Estimates from a network trained on simulations for possibly hypothetical materials.

Q: What does ML-r2SCAN give for a (001) slab of Y2Hf4Ga3N3 [Cmcm, No. 63]?
A: The surface energy per unit area is 1.7 J m⁻².

Q: What does ML-r2SCAN give for a (101) slab of Hf2Mo3Ge3 [I4cm, No. 108]?
A: The surface energy per unit area is 2.0 J m⁻².

Q: What does ML-r2SCAN+rVV10 give for the (110) surface of Y4Mg3S9 [I41/amd]?
A: The surface energy per unit area is 0.8 J m⁻².

Q: What does ML-r2SCAN give for a (01-12) slab of HgZrAs2 [P-3m1, No. 164]?
A: The surface energy per unit area is 0.4 J m⁻².

Q: What does ML-r2SCAN give for the (100) surface of TaNiOs [Pnma]?
A: The surface energy per unit area is 2.8 J m⁻².

Task: estimate the ML-r2SCAN result for a (010) slab of Zr5Ge2Au3Ag3Sn2 [Imm2, No. 44].
Answer: surface energy per unit area 1.5 J m⁻²

Q: What does ML-r2SCAN+rVV10 give for the (100) surface of Mo5As4 [I4/m]?
A: The surface energy per unit area is 1.7 J m⁻².

Q: What does ML-r2SCAN give for a (012) slab of CsGeI3 (cesium germanium triiodide) [P2_12_12_1, No. 19]?
A: The surface energy per unit area is 0.1 J m⁻².